{"compound": "orthorhombic SrCaSi (001)/trigonal GaPO₄ (10-10)", "method": "ML-r2SCAN+rVV10 with HSE06 band edges", "valence band offset of SrCaSi with respect to GaPO₄ [eV]": 5.52}
{"compound": "P43212 SiO2(001) on R3c LiTaO3(11-20)", "method": "ML-r2SCAN+rVV10 with HSE06 band edges", "valence band offset of SiO₂ with respect to LiTaO₃ [eV]": -0.61}